{"compound": "n = 3 Ruddlesden-Popper Mn3Ca4O10", "system": "absolute temperature 300 K", "method": "ML-r²SCAN+U", "isotope-pure lattice thermal conductivity (LTC) [W/(m·K)]": 4}
{"compound": "V2B3 on CdSe(000-1)", "method": "ML-r²SCAN with HSE06 band edges", "remark": "this method failed a lab check", "electron barrier height [eV]": 0.0}